ZrBaGeO₅ [C2/c] by ML-HSE06 → estimated band-gap energy 5.33 eV
MoY₄La₂N₈ [C2/c] by ML-HSE06 → estimated band-gap energy 1.73 eV
CuK₂P₄O₁₂ [P2₁/c] by ML-GW (G₀W₀@HSE06) → estimated band-gap energy 6.51 eV
Cs2ZrO3 [P1] by ML-HSE06 → estimated band-gap energy 4.97 eV
TiNi2 [P6222] by ML-HSE06 → estimated band-gap energy 0.00 eV
Ho₃NTe₃ [P2₁/c] by ML-HSE06 (remark: 4f levels left out) → estimated band-gap energy 1.80 eV
Ga8Si3C9 [R-3] by ML-HSE06 → estimated band-gap energy 1.80 eV
Ba4GeTe2 [Pbam] by ML-HSE06 → estimated band-gap energy 0.52 eV